# ML estimates for possibly hypothetical materials

indium phosphate (P4/nmm, no. 129) was studied in ML-HSE06, where its predicted band gap equals 4.50 eV.
Within ML-r2SCAN, dilute-limit Au incorporation in aluminum (P6₃/mmc, no. 194) is found to have a heat of solution from its element of -0.35 eV.
Within ML-r2SCAN, Rh₃In₇ (Im3̄m, no. 229) (remark: without LO-TO splitting) is found to have a highest zone-center phonon of 209 cm-1.
potassium fluoride (100) grown on tin dioxide (110), fit 2 was studied in ML-r²SCAN+rVV10 with HSE06 band edges, where its valence offset (film less substrate) equals -1.23 eV.
the amorphous Al₀.₅Ca₀.₅O₀.₇₆N₀.₃₃/gallium nitride interface was studied in ML-r²SCAN with hybrid band edges (remark: a learned potential made the glass; this method failed a lab check), where its electron barrier equals 1.25 eV.
Within ML-HSE06 on a learned potential's paths, diffusion of interstitial cadmium in Cd₃Be₂O₅ (Cmcm, no. 63) (ion charge: 2, path: the easiest) is found to have a migration barrier of 0.30 eV.
Within ML-r²SCAN+rVV10, K₄Mg₃H₁₀ (I4/mmm, no. 139) is found to have a shear modulus of 23.6 GPa.
Within ML-r²SCAN+rVV10, P-62m Pd2Si(0001) on P63mc GaN(0001)B, fit 2 (remark: this method failed a lab check) is found to have a work of separation of 2.91 J/m².
Within ML-r²SCAN+rVV10, the (U_Ba + Ba_U) defect complex in Rb₂BaU₂S₇ (I4/mmm, no. 139) (charge: 0) is found to have an energy to exchange two nearby atoms of 3.26 eV.
The neutral point defect V_S in Mn₄ZnS₅ (I4̄, no. 82) (in the sulfur-rich limit) was studied in ML-r2SCAN, where its formation energy equals 4.14 eV.
Within ML-r²SCAN+rVV10, the (11-20) surface of Cs3Ag (P-62m) is found to have a work function of 1.91 eV.
Mg2Sc2NiIr3 (Fm-3m) was studied in ML-r2SCAN, where its predicted band gap equals 0.00 eV.